Estimates, from a fitted model

ML-estimated fundamental gap [eV]:
TiBr3.85O0.15 is 2.80
RbV3Te0.8Re1.2O12 is 1.66
Fm-3m Ba2YNbO5.95S0.05 is 3.64
Ba0.08Eu2.92Bi4S9 is 1.07
Rb2V4O11 is 2.06
Cs2Ag0.96F0.04LuCl6 is 5.47
Tb2CdGe4O12 is 4.49
LiInGeSe4 is 2.29
Hg3Sb6Pb2S14 is 1.58
K2Pd0.3Ti0.7S3 is 1.77
SmFe(SbO4)2 is 2.40
Sn0.36Ge0.64Se is 0.96
K3InAs1.95Ge0.05 is 0.98
Pm-3m CsSn0.94Ge0.06Br3 is 1.84
BeSiSb2 is 1.17
Rb5Li6In11O22 is 3.67
Cs6Ho21Te34F is 1.20
In2CuAgSe3.6Ti0.4 is 1.09
Ga3AsSe2.76Te0.24 is 1.75
Rb2SiB4O9 is 6.90
SrC6S10 is 2.95
GeSe0.95W0.05 is 1.09
HoIn3S6 is 1.19
Ge0.18Sn0.82O is 1.73
InP0.1Sb0.9 is 0.20
RbSb3(TeO6)2 is 3.76
Tm4AlAsS9 is 2.19
K7Mn3H23 is 2.85
CsYZnS3 is 3.32
P4/nmm LaAgSeO is 2.34
Rb2Sr3GeSb4Se12 is 1.60
Imma Ca3Si0.3Ge0.7O is 0.82